# Neural-network predictions for real and hypothetical materials

* ScAuPd4Sn2 intermetallic [R-3m]: ML-r²SCAN lightness in the CIE L*a*b* color space 73.7
* yttrium phosphide (YP2) [Pnma]: ML-r²SCAN lightness in the CIE L*a*b* color space 69.5
* SrCaTaTiN4 [P2/m]: ML-r²SCAN lightness in the CIE L*a*b* color space 54.5
* AgCu6Ga2 [Amm2]: ML-r²SCAN lightness in the CIE L*a*b* color space 85.7
* BaCu2Al intermetallic [C2/m]: ML-r²SCAN lightness in the CIE L*a*b* color space 81.1
* Sc2MgCu3 intermetallic [P-3m1]: ML-r²SCAN lightness in the CIE L*a*b* color space 73.1
* NbPd5Pt intermetallic [P4/mmm]: ML-r²SCAN lightness in the CIE L*a*b* color space 83.4
* CaAu6Mg2 intermetallic [P4/mmm]: ML-r²SCAN lightness in the CIE L*a*b* color space 90.0
* nickel zinc phosphide (Ni7ZnP2) [I4/mmm]: ML-r²SCAN lightness in the CIE L*a*b* color space 80.7
* LaRh2PdGa4 [R-3m]: ML-r²SCAN lightness in the CIE L*a*b* color space 75.6
* rhodium zinc silicide (Rh2Zn2Si) [P4/mbm]: ML-r²SCAN lightness in the CIE L*a*b* color space 73.6
* Ba2Zn15In2 [R-3m]: ML-r²SCAN lightness in the CIE L*a*b* color space 89.3
* Ba3MgIn intermetallic [Cmcm]: ML-r²SCAN lightness in the CIE L*a*b* color space 79.4
* palladium copper silicide (Pd5CuSi) [P4/mmm]: ML-r²SCAN lightness in the CIE L*a*b* color space 80.0
* Mn2Sn2Se7S [I4/mmm]: ML-r²SCAN lightness in the CIE L*a*b* color space 67.5
* palladium bismuth telluride (Pd9Bi2Te) [P4/mmm]: ML-r²SCAN lightness in the CIE L*a*b* color space 83.9
* La3LuSbSeS5 [P-4m2]: ML-r²SCAN lightness in the CIE L*a*b* color space 51.6
* Sc3Rh5B2 [P4/mbm]: ML-r²SCAN lightness in the CIE L*a*b* color space 73.9
* Sc7Ga3 intermetallic [C2/m]: ML-r²SCAN lightness in the CIE L*a*b* color space 76.6
* La6SiN4 [Cmcm]: ML-r²SCAN lightness in the CIE L*a*b* color space 63.5
* Ba6Y6Cu9Pd2 [Cmmm]: ML-r²SCAN lightness in the CIE L*a*b* color space 74.1
* La2GeSe [Pmmn]: ML-r²SCAN lightness in the CIE L*a*b* color space 64.0
* La2CuSn2 intermetallic [C2/m]: ML-r²SCAN lightness in the CIE L*a*b* color space 74.9
* La4Y6Co25Rh25 intermetallic [Pmmm]: ML-r²SCAN lightness in the CIE L*a*b* color space 81.3
* CaBaNi2In4 [Amm2]: ML-r²SCAN lightness in the CIE L*a*b* color space 75.9
* Ti6Mg2Ir [Immm]: ML-r²SCAN lightness in the CIE L*a*b* color space 79.8
* Ta2V3Ru [P63/mmc]: ML-r²SCAN lightness in the CIE L*a*b* color space 82.5
* yttrium scandium telluride (Y2ScTe) [Pnma]: ML-r²SCAN lightness in the CIE L*a*b* color space 73.2
* scandium rhodium silicide (ScRh2Si2) [I4/mmm]: ML-r²SCAN lightness in the CIE L*a*b* color space 78.0
* copper magnesium ruthenium germanide (CuMgRu2Ge2) [P4mm]: ML-r²SCAN lightness in the CIE L*a*b* color space 75.1
* Co2Rh9Zn intermetallic [P4/mmm]: ML-r²SCAN lightness in the CIE L*a*b* color space 89.5
* LuZn5Ag3Rh2 [I-4m2]: ML-r²SCAN lightness in the CIE L*a*b* color space 80.3